Machine-learning estimates, not calculations

Task: estimate the estimated HSE06 result for a defect pair of calcium replacing hafnium and interstitial vanadium in monoclinic hafnium(IV) oxide (remark: shallow levels aren't counted).
Answer: (−2/−3) triple acceptor level above the valence band 5.39 eV

Task: estimate the surrogate HSE06 result for Cd on Al's site next to Mg on Al's site in α-Al2O3 (remark: shallow levels aren't counted).
Answer: thermodynamic charge transition level (-1/-2) from the valence band 1.71 eV

Task: estimate the ML-estimated HSE06 result for a nearest-neighbor pair of substitutional Re on the Al sublattice and Cl on the As site in zinc-blende AlAs (remark: shallow levels aren't counted).
Answer: transition level above valence band (+2/+1) 1.02 eV

Task: estimate the ML-predicted HSE06 result for Ba replacing a Zr atom next to a Cl_O substitution in baddeleyite (ZrO2) (remark: shallow levels aren't counted).
Answer: energy of the +3/+1 transition above the valence band top 0.75 eV

Q: What does estimated HSE06 give for the F_O-S_O pair in α-quartz SiO2 (remark: shallow levels aren't counted)?
A: The E(+2/+1) − E_VBM is 0.49 eV.

Task: estimate the estimated HSE06 result for the V_Ga defect in the first coordination shell of the Be interstitial in β-Ga2O3 (C2/m) (remark: shallow levels aren't counted).
Answer: ε(0/-1) referenced to the valence band edge 1.71 eV

Task: estimate the ML-predicted HSE06 result for the Sb-on-Al substitution immediately neighbouring Ca at a site normally held by Al in wurtzite AlN (remark: shallow levels aren't counted).
Answer: +1/-1 thermodynamic level (from VBM) 4.06 eV

Q: What does ML-estimated HSE06 give for a vacant As site beside Zr substituting for Ga in zinc-blende GaAs (remark: shallow levels aren't counted)?
A: The +2/0 level, VBM-referenced is 0.43 eV.

Task: estimate the ML-predicted HSE06 result for one Cr atom in an interstitial position and the Ga interstitial on neighbouring sites in wurtzite GaN (remark: shallow levels aren't counted).
Answer: transition level above valence band (+3/+2) 1.81 eV

Task: estimate the ML-HSE06 result for Si substituting for C as a nearest neighbour of substitutional Te on the Si site in 4H-SiC (remark: shallow levels aren't counted).
Answer: +2/+1 ionization level above the VBM 2.15 eV

Q: What does surrogate HSE06 give for a nearest-neighbor pair of Lu at a B site and B on the N site in h-BN (remark: shallow levels aren't counted)?
A: The E(-1/-2) − E_VBM is 4.58 eV.